1. Sn$_{3}$Zr$_{4}$SbN$_{8}$ (space group R-3m, rhombohedral): ML-r2SCAN plasma energy 4.00 eV
2. La$_{2}$ZrAg$_{4}$Bi$_{5}$ (space group P-4m2, tetragonal): ML-r2SCAN+rVV10 plasma energy 3.46 eV